Surrogate-model predictions

* 4H-SiC, empty C lattice site adjacent to Ta at a site normally held by Si: ML-HSE06 (remark: shallow levels aren't counted) +1/0 charge-state transition energy above the VBM 1.49 eV